# Learned estimates of DFT results for materials that may not exist (not calculations)

## intermetallic ScNiBi (space group F-43m, No. 216), substitutional tellurium on the bismuth site (Te_Bi)
ML-r²SCAN with HSE06 band edges results
remark: further charges may be stable
(0/+) donor level above the valence band: 0.23 eV

## Zr5Pb3 on AlAs(110)
ML-DFT (r2SCAN) results
γ_int: 0.12 J/m2

## MgTe (space group F-43m), Ce on Mg's site
ML-r²SCAN+rVV10 with HSE06 band edges results
remark: further charges may be stable
(0/+) donor level above the valence band: 2.67 eV

## magnetoplumbite-type lead hexaaluminate, neutral oxygen vacancy (V_O), O-rich
ML-DFT (r2SCAN) results
energy of formation: 6.65 eV